Estimated by a model fitted to DFT

Calculations on tin substituting for hafnium paired with a Ta_Si substitution in hafnon, HfSiO4 with ML-HSE06 (remark: shallow levels aren't counted) yield a -1/-2 transition level relative to the CBM (downward) of 1.13 eV.